| formula | symmetry | case | theory | result |
|---|---|---|---|---|
| ZnCaSe2 | I-42d | - | ML-r²SCAN | isotopically pure average lattice thermal conductivity at 300 K (r2SCAN, BTE) 1.95 W/m-K |
| As2SeTe2 | P-3m1 | temperature: 300 | ML-r2SCAN+rVV10 | isotopically pure average lattice thermal conductivity at 300 K (r2SCAN, BTE) 1.48 W/m-K |
| AlGaGeP4Zn | C2 | T/K = 300 | ML-r2SCAN+rVV10 | phonon thermal conductivity of the isotopically pure crystal 40 W/m-K |
| Ca2Co3S8 | Cm | T/K = 300 | ML-r2SCAN+U | phonon thermal conductivity of the isotopically pure crystal 3.7 W/m-K |